Estimates, from a fitted model

For each compound: ML-estimated cell parameter c [Å]; ML-estimated highest phonon frequency [cm⁻¹]; ML-estimated Debye temperature [K]; ML-estimated modulus of rigidity [gigapascals]; ML-estimated melting point [K]
Rb2Mg3 (I-4m2) | 20.12 230 163 5.8 601
PbFBr0.2I0.8 (P4/nmm) | 9.86 280 132 12 771
NdInFe5 (P4/mmm) | 6.62 290 310 47 1469
SrCoPO5 (P3_121) | 7.67 1200 427 41 1472
Eu6MnTe2 (P-62m) | 5.88 130 155 17 1299
LaN2 (I4/mmm) | 9.56 1300 393 64 1712
BaBiS2F (P4/nmm) | 13.84 330 211 25 1243
CeIn4Si2Ir (P4/mmm) | 9.45 340 243 43 1388
Rb3Ta3Si2O13 (P-62m) | 6.53 1100 417 66 1687
MgPtAs (P4/nmm) | 6.81 280 244 33 1320
AuF6Pd (R-3) | 14.77 560 198 13 592
Ta3IrSe6 (P6_322) | 11.44 270 227 47 1690
NiSnSe (I4/mmm) | 9.30 230 267 41 1125
YbPd2 (P6_3/mmc) | 6.47 210 211 38 1638
ZnWN2 (P63/mmc) | 11.66 780 468 130 1951
HoAg2As2 (I4/mmm) | 8.72 210 231 33 1419